Estimates, from a fitted model

For each compound: ML-estimated melting point [kelvins]; ML-estimated Debye θ [kelvin]; ML-estimated thermal conductivity [W/(cm K)]; ML-estimated bulk modulus K [gigapascals]
RbPO2N2H4 (P43212): 696 335 0.0107 22.9
Ca2MgSb2: 1441 263 0.0150 38.1
Au3CeSi: 1365 179 0.137 101
TlPd2I5: 612 106 0.0061 16.8
orthorhombic Bi2BeO4 (#62): 1203 268 0.0187 58
Rb2CeBr6: 858 132 0.0068 14.1
Cu2W3CrO11: 1452 375 0.0220 129
FeW: 2105 385 0.170 288
KAlS2: 1266 262 0.0234 26.9
LiGe3: 710 320 0.229 54
LaO: 2674 357 0.428 129
TaSiAu: 1786 303 0.117 192
AlCa: 1167 373 0.321 40.4
cubic Dy3Tb (#225): 1527 170 0.079 39.9
PtC2: 1537 385 0.51 183
Fe2La5: 874 149 0.0113 32.4
BaBrCl: 1115 197 0.0105 31.6
SbBr5: 317 107 0.0079 7.8
Co2La: 1274 212 0.114 95
Cs0.47Rb0.53Cl: 897 165 0.0092 17.0
YCl3O9: 542 281 0.0200 29.7
Cd3Rh5: 1511 287 0.310 163
W3Hf5: 2533 232 0.188 155
Tm3GdLi6F18: 1135 385 0.0261 72
Ir4Ta3: 2573 290 0.139 298